Machine-learning estimates, not calculations

the marcasite-type CuSe₂(010)/cubic NaBr(110) interface was studied in ML-r²SCAN+rVV10 (remark: this method failed a lab check: work of separation), where its work of separation per unit area equals 0.23 J m⁻².
Within ML-r²SCAN+rVV10, the β′-NbRu(101)/cubic SrHg(110) interface is found to have a work of separation per unit area of 2.2 J m⁻².
the cubic BaNbO₃(110)/orthorhombic HfGeTe₄(010) interface was studied in ML-r²SCAN+rVV10 (remark: this method failed a lab check: work of separation), where its work of separation per unit area equals 1.32 J m⁻².
Within ML-r²SCAN+rVV10, the C15 LuIr₂(111)/hexagonal Hf₂S(0001) interface is found to have a work of separation per unit area of 5.19 J m⁻².
Within ML-r²SCAN+rVV10, Pm-3m LaZn(100) on Pm-3m VRh3(100) is found to have a work of separation per unit area of 4.15 J m⁻².
Within ML-r²SCAN+rVV10, the trigonal HfTe₂(0001)/cubic NaCl(110) interface (remark: this method failed a lab check: work of separation) is found to have a work of separation per unit area of 0.21 J m⁻².
Within ML-r²SCAN+rVV10, the pyrite-type PtAs₂(100)/tetragonal Ba₂ZrO₄(001) interface is found to have a work of separation per unit area of 0.81 J m⁻².
the rhombohedral LiPb(101̄1)/body-centered tetragonal In(101) interface was studied in ML-r²SCAN+rVV10, where its work of separation per unit area equals 0.98 J m⁻².
Within ML-r²SCAN+rVV10, the hcp Os(0001)/cubic ScAl₃(111) interface is found to have a work of separation per unit area of 4.33 J m⁻².
Within ML-r²SCAN+rVV10, a film of Ag(001) on β-NaFeO2-type LiGaO₂(010) (remark: this method failed a lab check: a work of adhesion's change between two substrates) is found to have an interface separation energy of 0.89 J m⁻².
Within ML-r²SCAN+rVV10, the B2 TbMg(111)/β-NaN₃(011̄2) interface (remark: this method failed a lab check: work of separation) is found to have a work of separation per unit area of 1.2 J m⁻².
Within ML-r²SCAN+rVV10, the cubic YB₁₂(100)/cubic ThN(100) interface is found to have a work of separation per unit area of 3.27 J m⁻².
Within ML-r²SCAN+rVV10, the rock-salt TmN(100)/trigonal BaMg₂Sb₂(101̄1) interface is found to have a work of separation per unit area of 0.68 J m⁻².
the L10 MnPt(101)/trigonal Ta₂C(0001) interface was studied in ML-r²SCAN+rVV10, where its work of separation per unit area equals 4.67 J m⁻².
the cubic Co₂MnGa(110)/rhombohedral Bi₂Te₃(0001) interface was studied in ML-r²SCAN+rVV10 (remark: this method failed a lab check: work of separation), where its work of separation per unit area equals 1.02 J m⁻².
Within ML-r²SCAN+rVV10, the hexagonal Mg(0001)/γ′-Cu₃Al(100) interface is found to have a work of separation per unit area of 2.08 J m⁻².